Estimates from a network trained on simulations for known or invented materials (not first-principles results):

formula; symmetry; system; functional; remark; result
(110) tetragonal AsBa5O9W surface; I4/mcm, No. 140; -; ML-r2SCAN; -; specific surface energy 0.52 J m⁻²
monoclinic C10H8BrS8; C2/c, No. 15; -; ML-r2SCAN+rVV10; -; Drude plasma frequency 0.78 eV
(101) orthorhombic BaO3Zn2 surface; Pna21, No. 33; from the bulk band edges; ML-r2SCAN+rVV10; -; VBM depth below vacuum 4.21 eV
P63/mmc Zr2N2S(0001) on P63/mmc BN(0001); -; -; ML-r2SCAN+rVV10 with HSE06 band edges; -; valence band lineup (Zr2N2S measured from BN) 0.73 eV
cubic CrMg2V; Fm-3m, No. 225; -; ML-r2SCAN, quasi-harmonic to first order; -; direction-averaged linear expansion coefficient αL(300 K) computed with the r2SCAN functional 15.8 10⁻⁶/K
ZrSc3As9Pt3; P21/m; -; ML-vdW-DF-cx; -; heat of formation -0.83 eV per atom
rhombohedral AlGaSe6Zn3; R3, No. 146; Br_Se; ML-DD-RSH-CAM; further charges may be stable; (−/0) thermodynamic transition level above the valence band edge 2.91 eV
melt-quenched amorphous SiBAlTiOx (Si:B:Al:Ti = 43:21:19:17); -; -; ML-r2SCAN+rVV10; a learned potential made the glass; formation energy -2.96 eV per atom